Surrogate-model predictions for materials that may not exist

## SrAu2SiTe4 in I222
ML-r2SCAN+rVV10 results
modulus of rigidity (G): 8.6 GPa

## Er2Ti in I4/mcm
ML-r2SCAN+rVV10 results
modulus of rigidity (G): 26.5 GPa

## NaMg$_4$V$_3$O$_{12}$ (sodium magnesium vanadium oxide) in I$\bar{4}$2d, #122
ML-r2SCAN+U results
modulus of rigidity (G): 58 GPa

## Er$_8$Ru$_5$Cu$_3$ intermetallic in P1, #1
ML-DFT-r2SCAN results
modulus of rigidity (G): 41.8 GPa